Calculated results with some random noise added

compound & space group & system & theory & remark & result \\
\hline
ordered Hf0.5Zr0.5O2 & Pc, monoclinic & Zr vacancy defect adjacent to an interstitial H atom, alloy with ordered site occupancy & approximate HSE06 & the host may rearrange around v_Zr–H_i(+2); a lower state of v_Zr–H_i(+2) may be missing; v_Zr(0) can rearrange into a lower defect; the host may rearrange around v_Zr(0); v_Zr can rearrange into a lower defect & binding energy Eb (positive = bound) for (v(Zr)–H(i))²⁺ from v(Zr)⁰ + H(i)⁺ + h⁺ 1.7 eV \\
ferroelectric orthorhombic HfO2 & - & hafnium–oxygen divacancy & approximate HSE06 & the host may rearrange around v_Hf–v_O(0); v_Hf can rearrange into a lower defect & binding energy Eb (positive = bound) for (v(Hf)–v(O))⁰ from v(Hf)²⁻ + v(O)²⁺ 2.45 eV \\
Ge & - & substitutional In atom adjacent to a substitutional N atom & approximate HSE06 & - & binding energy Eb (positive = bound) for (In(Ge)–N(Ge))⁻ from In(Ge)⁻ + N(Ge)⁰ 1.02 eV \\
theta-Al2O3 & - & F-on-O substitution adjacent to a N-on-O substitution & approximate HSE06 & - & binding energy Eb (positive = bound) for (F(O)–N(O))⁺ from F(O)⁺ + N(O)⁰ 0.05 eV \\
4H-SiC & - & B-on-Si substitution adjacent to a S-on-C substitution & approximate HSE06 & - & binding energy Eb (positive = bound) for neutral defects 4.26 eV \\
wurtzite GaN & P63mc & Ca on Ga's site next to Sn on Ga's site & approximate HSE06 & - & binding energy Eb (positive = bound) for n-type limit, EF = Ec 0.45 eV \\
low quartz (SiO2) & - & Sn-on-Si substitution adjacent to an interstitial Na atom & approximate HSE06 & - & binding energy Eb (positive = bound) for (Sn(Si)–Na(i))⁺ from Sn(Si)⁰ + Na(i)⁺ 0.63 eV \\
Si & - & substitutional Au atom adjacent to an interstitial H atom & approximate HSE06 & - & binding energy Eb (positive = bound) for (Au(Si)–H(i))⁺ from Au(Si)⁰ + H(i)⁺ 0.9 eV \\
monoclinic ZrO2 & P21/c, monoclinic & C-on-O substitution adjacent to a Mg-on-Zr substitution & approximate HSE06 & - & binding energy Eb (positive = bound) for (C(O)–Mg(Zr))²⁻ from C(O)⁰ + Mg(Zr)²⁻ 1.05 eV \\
beta-Ga2O3 & - & C-on-O substitution adjacent to an O vacancy defect & approximate HSE06 & - & binding energy Eb (positive = bound) for (C(O)–v(O))²⁺ from C(O)⁰ + v(O)²⁺ 0.33 eV \\